Output of a DFT surrogate for materials that may not exist.

* orthorhombic CuFe4Ga3Si2Tm (space group No. 42): ML-r2SCAN plasma frequency 2.37 eV
* triclinic C38H8F20In2N2O8 (space group No. 2): ML-r2SCAN+rVV10 mean electron effective mass 6.7 electron masses
* (11-6)-oriented monoclinic Bi4Pt3 surface (space group No. 12): ML-r2SCAN+rVV10 surface energy 0.78 J/m²
* Dy3InSn4O14 (space group P21/c), (001) surface: ML-r2SCAN surface energy 1.57 J/m²
* monoclinic Ho3NdS6 (space group No. 11): ML-r2SCAN+rVV10 and HSE06 electronic permittivity 6.08
* Y8Bi (space group I4/mmm): ML-r2SCAN estimated band gap 0.00 eV
* (30-32)-oriented hexagonal Ga6SeY2 surface (space group No. 191): ML-r2SCAN surface energy 0.72 J/m²
* monoclinic AsCsSiTe (space group No. 15): ML-r2SCAN static dielectric constant 8.7
* Ti5Te4 on top of 4H-SiC (0001): ML-r2SCAN with HSE06 band edges (remark: this method failed a lab check) electron barrier 0.86 eV
* cubic Al3In3Sn2Te4 (space group No. 212): ML-r2SCAN+rVV10 shear modulus 19.5 GPa
* monoclinic Co2O8Ti3 (space group No. 12), cobalt diffusing interstitially, ion charge: 2, path: the easiest: ML-HSE06 on a learned potential's paths migration barrier 1.24 eV
* NdPdBi (110) (F-43m)/In6S7 (101) (P21/m) junction: ML-r2SCAN+rVV10 with HSE06 band edges (remark: 4f levels left out) valence offset (film less substrate) 0.69 eV
* Sr5ZrNpP2N5 (space group P-4m2), neutral Zr vacancy, Zr-rich: ML-r2SCAN formation energy 7.14 eV
* VP4 on Ge(001): ML-r2SCAN with HSE06 band edges (remark: this method failed a lab check) electron barrier 0.52 eV
* (110)-oriented tetragonal AuMg4Pb surface (space group No. 125): ML-r2SCAN adsorption energy of OH by r2SCAN -1.84 eV
* YSc0.25In0.75O3/PbTiO3 heterojunction, (001) orientation, at the in-plane lattice constant of Sr0.5Pb0.5Zr0.25Ge0.75O3: an ML model of a dielectric-dependent hybrid with spin–orbit coupling (remark: this method failed a lab check) electron barrier from the first layer into the second -2.13 eV
* CaHfBi2 (space group Cmme): ML-r2SCAN+rVV10 plasma frequency 2.90 eV
* amorphous Zr62Al30Si8 oxide: ML-r2SCAN with HSE06's shift (remark: a learned potential made the glass; this method failed a lab check) estimated Tauc gap 5.31 eV
* Ta5N6 (10-10) (P63/mcm)/Bi2S3 (100) (Pnma): ML-r2SCAN+rVV10 with HSE06 band edges (remark: this method failed a lab check) electron barrier -0.07 eV
* monoclinic C7H8ClNO (space group No. 14), arsenic-on-oxygen substitution: ML-r2SCAN with HSE06 band edges (remark: further charges may be stable) transition level above valence band (0/-1) 2.76 eV
* amorphous (Ta2O5)0.418(SiO2)0.507(Al2O3)0.075: ML-r2SCAN (remark: a learned potential made the glass) formation energy -2.95 eV/atom
* orthorhombic C2H3Cl3GaN (space group No. 62): ML-r2SCAN+rVV10 formation energy -0.64 eV per atom
* trigonal AgPt5 (space group No. 164): ML-r2SCAN bulk modulus 238 GPa
* In0.375Ga0.625As0.0625Sb0.9375/In0.5625Al0.4375Sb heterojunction, (001) orientation, at the in-plane lattice constant of InP: ML-HSE06 with spin–orbit coupling (remark: this method failed a lab check) electron barrier from the first layer into the second 0.17 eV
* Si3Pt4Al7 (space group C2/m): ML-r2SCAN plasma frequency 4.53 eV
* Ca2VO4F (space group P21/c), (001) surface: ML-r2SCAN+rVV10 ionization potential 6.55 eV
* triclinic Ca2O6STi (space group No. 2): ML-r2SCAN+U bulk modulus 115 GPa
* (0001)-oriented hexagonal H2LaLiO surface (space group No. 187): ML-r2SCAN ionization potential 4.31 eV
* CuS (0001) (P63/mmc)/SrSi6N8 (100) (Imm2) junction, fit 3: ML-r2SCAN+rVV10 (remark: this method failed a lab check) work of separation 1.27 J/m²
* amorphous Ta59Co21B20: ML-r2SCAN (remark: a learned potential made the glass) formation energy -0.11 eV/atom
* triclinic Bi3O7Sb (space group No. 2): ML-r2SCAN (remark: without LO-TO splitting) highest zone-center phonon frequency 738 cm⁻¹
* NbO2 (101) (I41/a)/GaAs (100) (F-43m) junction, fit 2: ML-r2SCAN+rVV10 with HSE06 band edges valence offset (film less substrate) -0.76 eV